Estimates for ideal, clean interfaces

- fcc Au (100) on a monoclinic MoO$_2$ (100) substrate: surrogate r2SCAN+rVV10 work of separation 1.14 J/m²
- TiN (001)/In$_2$O$_3$ (01$\bar{1}$2) (corundum structure) interface: surrogate r2SCAN+rVV10 (remark: this method failed a lab check: a work of adhesion's change between two substrates) work of separation 2.18 J/m²